Values estimated by a neural network for known or invented materials.

| Formula | Space group | Theory | Electrical resistivity at 300 K [μΩ·cm] |
|---|---|---|---|
| orthorhombic Hf₉Ta₃Pt₈ | #65 | ML-PBEsol + SOC | 42.6 |
| SrCuAg9Sn9Au9 | P1 | ML-r2SCAN meta-GGA | 29.9 |
| orthorhombic Ta₃Ga₂Ge₃Ru | #38 | ML-r2SCAN meta-GGA | 93 |
| RuB2 | P63/mmc | ML-r2SCAN meta-GGA | 42.0 |